The following values are all machine-learning estimates of the named functional's results, rather than calculations or measurements. Some random noise has been added.

The predicted best-site segregation energy for the Zn_Si substitutional defect at the interface of RhSi on Si(110) (remark: an idealized interface), using ML-estimated r2SCAN, is about -1.9 eV.
Modelling the nitrogen-on-Si substitution at the interface that SiGe(110) forms with PdSi (remark: an idealized interface) with ML-estimated r2SCAN, one finds that the minimum segregation energy (interface minus semiconductor interior, at the most favourable site) is -3.1 eV.
For a substitutional nitrogen atom at the junction of a-Dy0.9Si0.1O1.55 and SiGe(001) (remark: an idealized interface; a learned potential made the glass), the segregation energy (best interface site versus semiconductor bulk, negative values favour pile-up) at the ML-estimated r2SCAN level of theory is -1.6 eV.
Applied to an extra platinum atom between lattice sites at the boundary between Ge(110) and a film of Ru2Si (remark: an idealized interface), ML-estimated r2SCAN gives the segregation energy (negative when the best interface site is more stable than a site inside the semiconductor) as -2.0 eV.
Note on a single ruthenium interstitial at the boundary between Si(110) and a film of LaGe (remark: an idealized interface): best-site segregation energy (interface minus semiconductor interior) with ML-estimated r2SCAN is about -3.0 eV.
We report the ML-estimated r2SCAN segregation energy for a single magnesium atom replacing Si sitting between the BaSi6 (relaxed from COD 8103027) film and the Si(001) surface (remark: an idealized interface) as about -2.79 eV.
The table lists the ML-estimated r2SCAN dopant segregation energy (positive if the dopant prefers the semiconductor interior to every interface site) for substitutional gallium on the Ge site at the plane of contact between La and Ge(001) (remark: an idealized interface) as -0.58 eV.
Q: What is the ML-estimated r2SCAN bulk-to-interface segregation energy for the cobalt interstitial in the interfacial region of Zr2Si/Ge(001) (remark: an idealized interface)? A: -2.50 eV.
Question: For antimony at a site normally held by Si at the interface of BeAu on Si(001) (remark: an idealized interface), what is the segregation energy per dopant atom in ML-estimated r2SCAN? Answer: about -1.5 eV.
ML-estimated r2SCAN predicts the segregation energy per dopant atom for a substitutional zinc atom at the Si(001) face beneath a layer of a-TiO2 (remark: an idealized interface; a learned potential made the glass) to be -0.8 eV.
For reference, the ML-estimated r2SCAN dopant segregation energy (best interface site relative to the semiconductor interior, negative if the interface is preferred) for an interface between Sr5Ge3 and SiGe(001) containing a single tungsten interstitial (remark: an idealized interface) is -1.03 eV.
Entry for the Ti_i defect at the interface of Ga on Si(110) (remark: an idealized interface): ML-estimated r2SCAN segregation energy (best interface site versus semiconductor bulk, negative values favour pile-up) = -2.2 eV.
Entry for a single palladium interstitial at the interface between Ti (hcp) and Si(001) (remark: an idealized interface): ML-estimated r2SCAN bulk-to-interface segregation energy = -2.68 eV.
Q: What is the ML-estimated r2SCAN segregation energy per dopant atom for silicon at a site normally held by Ge at the buried interface of Na (bcc)-covered Ge(110) (remark: an idealized interface)? A: 0.3 eV.
For the segregation energy for the VP4 (relaxed from COD 1536132)/SiGe(001) heterointerface hosting carbon on the Si sublattice (remark: an idealized interface), the ML-estimated r2SCAN value is -0.8 eV.
The ML-estimated r2SCAN result for the dopant segregation energy (positive if the dopant prefers the semiconductor interior to every interface site) of a-ErLaO3 on Si(001) with the tantalum interstitial at the interface (remark: an idealized interface; a learned potential made the glass) is -3.27 eV.
